Ge (001) contacted by Zr3Si2 / ML-r2SCAN with HSE06 band edges (remark: this method failed a lab check) / φ_Bn 0.47 eV
Ge (110) contacted by Hf3Rh5 / ML-r2SCAN with HSE06 band edges (remark: this method failed a lab check) / φ_Bn 0.55 eV
AlGaN2 (0001) contacted by YSe / ML-r2SCAN with HSE06 band edges (remark: this method failed a lab check) / φ_Bn 1.14 eV
SiGe (001) contacted by TaNi2 / ML-r2SCAN with HSE06 band edges (remark: this method failed a lab check) / φ_Bn 0.67 eV
CdSe (000-1) contacted by V3Pd / ML-r2SCAN with HSE06 band edges (remark: this method failed a lab check) / φ_Bn 0.17 eV
YAg on AlGaAs2(110) / ML-r2SCAN with HSE06 band edges (remark: this method failed a lab check) / φ_Bn 0.68 eV
AlGaN2 (10-10) contacted by LaPd3 / ML-r2SCAN with HSE06 band edges (remark: this method failed a lab check) / φ_Bn 2.05 eV
N-terminated diamond (001) contacted by Ti2Ga / ML-r2SCAN with HSE06 band edges (remark: this method failed a lab check) / φ_Bn 3.44 eV
BP (110) contacted by Mg2Er / ML-r2SCAN with HSE06 band edges (remark: this method failed a lab check; 4f levels left out) / φ_Bn 1.34 eV
AlGaN2 (10-10) contacted by ScPd3 / ML-r2SCAN with HSE06 band edges (remark: this method failed a lab check) / φ_Bn 1.83 eV
AlN (000-1) contacted by Ni5Ga3 / ML-r2SCAN with HSE06 band edges (remark: this method failed a lab check) / φ_Bn 2.96 eV
Hf2Si on O-terminated diamond(111) / ML-r2SCAN with HSE06 band edges (remark: this method failed a lab check) / φ_Bn 3.10 eV